Approximate values: calculated results with some random noise added.

The approximate r²SCAN prediction for the E_bind (Sc_Hf′ + Sr_Hf^× → (Sc_Hf-Sr_Hf)′, positive means attraction) of Sc_Hf-Sr_Hf in ordered Hf0.5Zr0.5O2 (#7, alloy with ordered site occupancy) is about 0.61 eV.
With exchange and correlation described by approximate r²SCAN, the E_bind (Ca_Hf^× + Nb_Hf^• → (Ca_Hf-Nb_Hf)^•, positive means attraction) for Ca_Hf-Nb_Hf in monoclinic hafnium(IV) oxide (remark: the host may rearrange around Ca_Hf–Nb_Hf(+1); the host may rearrange around Ca_Hf(0)) is -0.4 eV.
This section concerns Na on Zn's site next to S on O's site in wurtzite ZnO (P63mc) (remark: a level of Na_Zn may be missing; the host may rearrange around S_O(+2)), whose E_bind (Na_Zn′ + S_O^•• + 2 h⁺ → (Na_Zn-S_O)^•••, positive means attraction) in approximate HSE06 is about 2.7 eV.
Within the approximate r²SCAN approximation, the E_bind (N_O^••• + v_La′′ → (N_O-v_La)^•, positive means attraction) for N_O-v_La in rhombohedral lanthanum aluminium oxide takes the value 3.20 eV.
Checked the approximate PBE0 E_bind (N_O^• + Y_Zr′ → (N_O-Y_Zr)^×, positive means attraction) for N_O-Y_Zr in zircon (ZrSiO4) and got about 0.25 eV.
With exchange and correlation described by approximate r²SCAN, the E_bind (Al_Si′ + Al_Si′ → (Al_Si-Al_Si)′′, positive means attraction) for Al_Si-Al_Si in c-elemental silicon is about -1.03 eV.
Density functional theory with approximate HSE06 puts the E_bind (Zn_Cu^• + H_i^× → (Zn_Cu-H_i)^•, positive means attraction) for Zn_Cu-H_i in red copper oxide (#224) at 0.36 eV.
The approximate HSE06 prediction for the E_bind (EF = Ev + Eg/2, positive means attraction) of Zr_Si-Na_i in low quartz (silicon(IV) oxide) is 0.56 eV.
When Ge_La-H_i in A-lanthanum sesquioxide is treated with approximate r²SCAN, the E_bind (Ge_La^• + H_i^• → (Ge_La-H_i)^••, positive means attraction) is 0.92 eV.
As for Ga_Hf-Ga_Hf in ordered Hf0.5Zr0.5O2 (#7, alloy with ordered site occupancy), the E_bind (EF = Ev + Eg/2, positive means attraction) with approximate HSE06 comes out at about -0.37 eV.
For P_C-C_i in diamond (carbon) (remark: the host may rearrange around P_C–C_i(-1)), approximate r²SCAN gives the E_bind (P_C^× + C_i′ → (P_C-C_i)′, positive means attraction) as 5.1 eV.
